Properties predicted by machine learning for materials that may not exist.

Crystal & Space group & System & Method & Remark & Result \\
\hline
LuNi$_3$Cu$_2$(101) & Immm, orthorhombic & - & ML-r2SCAN meta-GGA & - & work function 3.94 eV \\
a-Al–Hf–La–O (17.6 at.% Al, 12.4 at.% Hf, 7.5 at.% La and 62.5 at.% O) & - & - & ML-r2SCAN+rVV10 & a learned potential made the glass & Young's modulus E 124 GPa \\
Ni$_3$Ge contact to diamond(110) & - & - & ML-r2SCAN meta-GGA & - & γ$_{int}$ 3.96 J/m^2 \\
Zr8Sc16Sn7GeO48 & P-1 & at 300 K & ML-r2SCAN meta-GGA & - & k$_L$ (no isotope scattering) 3.4 W/m·K \\
amorphous Zr36Pt36Ti28 oxide & - & - & ML-r2SCAN+rVV10 & a learned potential made the glass & formation energy -2.81 eV per atom \\
BaPdGa & C2/m, monoclinic & - & ML-r2SCAN meta-GGA & - & rigidity modulus 14.4 GPa \\
Cu$_6$TaNbSe$_8$ & F$\bar{4}$3m, cubic & point defect Fe$_\text{Ta}$ & ML-DD-RSH-CAM & further charges may be stable & (+/0) CTL above the VBM 0.11 eV \\
GeV$_2$O$_7$ & Pa$\bar{3}$, cubic & - & ML-r2SCAN+U+rVV10 & - & total (electronic + ionic) dielectric constant 10.7 \\
Co2Ga9 & P21/c & - & ML-r2SCAN meta-GGA & - & ΔE$_f$ -0.14 eV per atom \\
In$_x$Ga$_{1-x}$As (x = 0.375)/GaAs heterojunction on AlAs(001) & - & - & ML-HSE06+SOC & this method failed a lab check & conduction band discontinuity ΔE$_c$ (positive if higher in GaAs) 0.32 eV \\
a-Lu$_{0.7}$In$_{0.3}$O$_{1.5}$ on a 4H-SiC substrate & - & - & ML-r2SCAN with hybrid band edges & a learned potential made the glass; this method failed a lab check & conduction-edge offset (Lu$_{0.7}$In$_{0.3}$O$_{1.5}$ minus 4H-SiC) -1.01 eV \\
Cd$_2$TeI$_3$ & P2$_1$/c, monoclinic & - & ML-r2SCAN meta-GGA & - & high-frequency dielectric constant ε$_∞$ (r2SCAN) 5.44 \\
Zr5N7 & P4/mmm & (001) surface & ML-r2SCAN meta-GGA & - & specific surface energy 1.11 J/m^2 \\
amorphous SiO2/HfO2 with an oxide layer of 50% La and 50% Tm & - & - & ML-r2SCAN meta-GGA & a learned potential made the glass; this method failed a lab check; the HfO2 is largely crystalline & threshold voltage shift ΔV$_{th}$ -0.456 V \\
Sc$_2$Hf$_2$O$_7$ & C2/m, monoclinic & - & ML-r2SCAN meta-GGA & - & ΔE$_f$ -3.71 eV per atom \\
Sc$_2$Nb$_2$F$_{13}$(001) & P$\bar{1}$, triclinic & - & ML-r2SCAN meta-GGA & - & ionization energy 4.59 eV \\
a-Si–La–Y–O (22.1 at.% Si, 7.8 at.% La, 5.7 at.% Y and 64.4 at.% O) & - & - & an ML model of a learned potential & - & ρ$_{mass}$ 3.71 g/cm³ \\
calcium indate (CaIn$_2$O$_4$) & Fd$\bar{3}$m, cubic & point defect Mg$_\text{In}$ & ML-HSE06 hybrid DFT & further charges may be stable & (0/-) CTL above the VBM 0.75 eV \\
AlSb/InP$_{1-x}$Sb$_x$ (x = 0.5625) heterojunction on In$_{0.625}$Al$_{0.375}$As(001) & - & - & ML-HSE06+SOC & this method failed a lab check & valence band discontinuity ΔE$_v$ (positive if higher in AlSb) -0.18 eV \\
Tl(0001) on Ni2B(112) (CuAl2 structure) & - & - & ML-r2SCAN+rVV10 & this method failed a lab check & work of separation 2.03 J/m^2 \\
VIr$_2$B$_2$ & Cc, monoclinic & - & ML-r2SCAN meta-GGA & - & predicted bandgap 0.00 eV \\
Cr$_3$Ge contact to AlAs(001) & - & - & ML-r2SCAN meta-GGA & - & γ$_{int}$ 1.88 J/m^2 \\
ML PdSe$_2$ contacted by Cu(110) & - & - & ML-r2SCAN+rVV10 & - & unrelaxed work of separation W$_{sep}$ 1.90 J/m^2 \\
Mg$_2$Au$_6$Zn(310) & P4$_2$/mnm, tetragonal & - & ML-r2SCAN meta-GGA & - & specific surface energy 0.96 J/m^2 \\